Estimates for ideal, clean interfaces

At the ML-predicted r2SCAN+rVV10 level, ScAl3 (100)/RbNdSe2 (10-14) (remark: this method failed a lab check: work of separation) shows a work of separation of 0.7 J/m^2. At the ML-predicted r2SCAN+rVV10 level, YGe3 (001)/ErAs (100) shows a work of separation of 1.1 J/m^2. At the ML-predicted r2SCAN+rVV10 level, CoSi (100)/Ba3In2O6 (001) (remark: this method failed a lab check: work of separation) shows a work of separation of 1.8 J/m^2. According to ML-predicted r2SCAN+rVV10, ZrSi (111)/ZrN (100) has a work of separation of 2.1 J/m^2. According to ML-predicted r2SCAN+rVV10, ThTe (100)/CaCN2 (01-12) (remark: this method failed a lab check: work of separation) has a work of separation of 0.9 J/m^2. According to ML-predicted r2SCAN+rVV10, I4/mcm CoSn2(101) on P42/mnm TaO2(100) has a work of separation of 0.9 J/m^2. At the ML-predicted r2SCAN+rVV10 level, Im-3m V(110) on I-4m2 KGa3(112) (remark: this method failed a lab check: work of separation) shows a work of separation of 2.7 J/m^2. According to ML-predicted r2SCAN+rVV10, CoSi2 (111)/Ta2C (01-11) has a work of separation of 3.4 J/m^2. According to ML-predicted r2SCAN+rVV10, Au (100)/IrO2 (110) has a work of separation of 1.7 J/m^2. At the ML-predicted r2SCAN+rVV10 level, Ta6S (10-1)/BaSb2O6 (10-11) (remark: this method failed a lab check: work of separation) shows a work of separation of 3.7 J/m^2. According to ML-predicted r2SCAN+rVV10, Pb (100)/Mo5Si3 (100) has a work of separation of 2.4 J/m^2. At the ML-predicted r2SCAN+rVV10 level, F-43m GaSb(100) on R-3m LaCuO2(01-12) shows a work of separation of 0.8 J/m^2. According to ML-predicted r2SCAN+rVV10, CuAl2 (110)/LiTl (110) has a work of separation of 1.4 J/m^2. At the ML-predicted r2SCAN+rVV10 level, VIr3 (110)/Ti6Ge5 (010) shows a work of separation of 5.4 J/m^2. According to ML-predicted r2SCAN+rVV10, Ir2Si (001)/Ar (100) (remark: this method failed a lab check: work of separation) has a work of separation of 0.2 J/m^2. At the ML-predicted r2SCAN+rVV10 level, CrO2 (100)/Ag2GeS3 (100) (remark: this method failed a lab check: work of separation) shows a work of separation of 0.6 J/m^2. At the ML-predicted r2SCAN+rVV10 level, Rb2PbCl6 (110)/InAs (110) shows a work of separation of 0.7 J/m^2. At the ML-predicted r2SCAN+rVV10 level, TmTl (100)/HoHg (110) shows a work of separation of 2.2 J/m^2. At the ML-predicted r2SCAN+rVV10 level, LaCuO3 (11-20)/Dy2O3 (110) (remark: this method failed a lab check: work of separation) shows a work of separation of 2.1 J/m^2. At the ML-predicted r2SCAN+rVV10 level, Ag (100)/hexagonal NbN (10-11) shows a work of separation of 2.5 J/m^2. According to ML-predicted r2SCAN+rVV10, P-3m1 Sc2C(0001) on I41/amd Mg2NF(001) (remark: this method failed a lab check: work of separation) has a work of separation of 1.4 J/m^2. According to ML-predicted r2SCAN+rVV10, P6/mmm YGa2(10-11) on P-4m2 InGaP2(100) [zincblende (110)] (remark: this method failed a lab check: work of separation) has a work of separation of 1.5 J/m^2. According to ML-predicted r2SCAN+rVV10, Al(111) on Si2N2O(110) (sinoite structure) (remark: this method failed its lab check) has a work of separation of 1.7 J/m^2. According to ML-predicted r2SCAN+rVV10, Rh2P (110)/Zr3Te (110) has a work of separation of 4.9 J/m^2.